Surrogate-model predictions

Task: estimate the ML-predicted r2SCAN+rVV10 result for ThIr₅(112̄1) [P6/mmm] on a MgWO₄(111̄) [P2/c] substrate (remark: this method failed a lab check: work of separation).
Answer: work of separation (WoS) 1.4 J m⁻²

Q: What does ML-predicted r2SCAN+rVV10 give for Cmcm FeAl6(001) on Fm-3m NiSi2(111)?
A: The work of separation (WoS) is 2.6 J m⁻².

Q: What does ML-predicted r2SCAN+rVV10 give for Lu(0001) [P6₃/mmc] on a K₂S(111) [Fm3̄m] substrate (remark: this method failed a lab check: work of separation)?
A: The work of separation (WoS) is 0.5 J m⁻².

Q: What does ML-predicted r2SCAN+rVV10 give for Nb(110) [Im3̄m] on a Ta₃B₂(100) [P4/mbm] substrate?
A: The work of separation (WoS) is 5.1 J m⁻².

Q: What does ML-predicted r2SCAN+rVV10 give for Mo(100) [Im3̄m] on a Pd₃S(110) [Cmcm] substrate?
A: The work of separation (WoS) is 4.4 J m⁻².

Q: What does ML-predicted r2SCAN+rVV10 give for Ni(001) on TiSi(210) (FeB structure) (remark: this method has passed no lab check, and failed one on pairs that react)?
A: The interfacial cleavage energy is 4.6 J m⁻².

Task: estimate the ML-predicted r2SCAN+rVV10 result for YSi₂(112̄0) [P6/mmm] on a PbF₂(110) [Fm3̄m] substrate (remark: this method failed a lab check: work of separation).
Answer: work of separation (WoS) 0.7 J m⁻²

Q: What does ML-predicted r2SCAN+rVV10 give for I4/mmm In(110) on Pa-3 PdSb2(100)?
A: The work of separation (WoS) is 1.2 J m⁻².

Task: estimate the ML-predicted r2SCAN+rVV10 result for NdRhO₃(001) [Pnma] on an InF₃(011̄2) [R3̄c] substrate.
Answer: work of separation (WoS) 1.6 J m⁻²

Task: estimate the ML-predicted r2SCAN+rVV10 result for Nb₄O₅(100) [P4₂/nmc] on a ScB₂(101̄1) [P6/mmm] substrate.
Answer: work of separation (WoS) 3 J m⁻²

Q: What does ML-predicted r2SCAN+rVV10 give for KErS₂(101̄4) [R3̄m] on a CuGaTe₂(110) [I4̄2d] substrate?
A: The work of separation (WoS) is 0.5 J m⁻².

Q: What does ML-predicted r2SCAN+rVV10 give for Pd₃B(001) [Pnma] on a BeTe(110) [F4̄3m] substrate (remark: this method failed a lab check: work of separation)?
A: The work of separation (WoS) is 1.4 J m⁻².